Machine-learning estimates, not calculations

We ran estimated r²SCAN+rVV10 on C2/c YNbO4(010) on I41/a SrWO4(112) and found that its W_sep is 1.02 J m-2. We ran estimated r²SCAN+rVV10 on LaSb(100) [Fm-3m] on PtSn2(110) [Fm-3m] and found that its W_sep is 1.16 J m-2.